Surrogate-model predictions for possibly hypothetical materials (not calculations).

Task: estimate the ML-r2SCAN+rVV10 result for orthorhombic AgZrF$_5$ in Immm, #71.
Answer: energy spacing of the two uppermost valence bands 0.302 eV

Q: What does ML-r²SCAN give for cubic MgZr$_6$Rh in Pm$\bar{3}$, #200?
A: The CIE L* is 84.1.

Q: What does ML-r2SCAN+rVV10 give for a (001)-oriented surface of orthorhombic La$_2$Se$_3$ (lanthanum sesquiselenide) in Pnma, #62?
A: The estimated surface band gap is 0.89 eV.

Q: What does ML-r2SCAN+U give for rhombohedral Ag$_7$MgF$_{12}$ in R$\bar{3}$, #148?
A: The vibrational free energy at 298 K is -24 meV/atom.